# Surrogate-model predictions (not simulated directly)

[ML-r2SCAN+rVV10 with HSE06 band edges] Fm-3m BaSe(100) on P4/nmm PbClF(001): valence band offset of BaSe with respect to PbClF = 2.4 eV